According to ML-HSE06 with spin–orbit coupling, In₀.₅Ga₀.₅As/In₀.₉₃₇₅Ga₀.₀₆₂₅P on In₀.₃₁₂₅Al₀.₆₈₇₅As(001) (remark: this method failed a lab check) has an electron barrier from In₀.₅Ga₀.₅As into In₀.₉₃₇₅Ga₀.₀₆₂₅P of 0.26 eV.
At the ML-DFT-HSE06 level, AlBe₂AsS₂ (Cmc2₁) shows an estimated bandgap energy of 3.31 eV.
At the ML-r²SCAN0 level, RhDy₂Na₂F₁₁ (P4/nbm) shows a high-frequency dielectric constant of 2.18.
At the ML-r²SCAN+rVV10 with HSE06 band edges level, an aluminum(111)/polar orthorhombic hafnia-structured zirconia(100) stack shows an n-type barrier height of 1.12 eV.
According to ML-DFT-HSE06, Ba₄SeTaO₈ (131) (Cmmm) (from the bulk band edges) has a VBM depth below vacuum of 3.67 eV.
At the ML-DFT-r2SCAN level, amorphous Ti₈₅Zn₉Ca₆ alloy (remark: a learned potential made the glass) shows a mass per unit volume of 4.45 g/cm^3.
At the ML-r²SCAN+rVV10 level, C₈H₁₂Ag₂N₄O₆S (C2/c) shows a modulus of rigidity of 9.8 GPa.
According to ML-r²SCAN with hybrid band edges, amorphous Nb₀.₉Si₀.₁O₂.₄₅ on gallium nitride (remark: a learned potential made the glass; this method failed a lab check) has a conduction band discontinuity (Nb₀.₉Si₀.₁O₂.₄₅ relative to GaN) of 0.82 eV.
At the ML-r²SCAN+rVV10 level, a-Ag₂₃Se₇₁Ba₆ (remark: a learned potential made the glass) shows a modulus of elasticity of 26.4 GPa.
At the ML-DFT-r2SCAN level, the a-SiO₂/a-HfO₂ heterostructure with a ternary oxide interlayer of 50 cation% Th and 50 cation% V (remark: a learned potential made the glass; this method failed a lab check; the HfO2 is largely crystalline) shows a ΔVT of -0.266 V.
At the ML-DFT-r2SCAN level, Ho₄GeO₈ (Pnma) shows a mh* of 2.30 m₀.
According to ML-r²SCAN+rVV10, Cs₈O₃Br₂ (C2/m) has a modulus of rigidity of 4.9 GPa.
According to ML-r²SCAN+U, Zn₂Ag₂SiO₅ (P1) has a mh* of 3.6 m₀.
According to ML-r²SCAN with HSE06 band edges, α-Ga₂O₃(0001) with a ScNiSi overlayer (remark: this method failed a lab check) has an n-type barrier height of 0.09 eV.
According to ML-r²SCAN+rVV10, Au(001) on GeO2(101) (rutile structure) (remark: this method failed a lab check) has an ideal work of separation of 0.93 J/m2.
At the ML-r²SCAN+rVV10 level, Immm CsO(011) on R-3c AlF3(11-20), fit 2 (remark: this method failed a lab check) shows an ideal work of separation of 0.30 J/m2.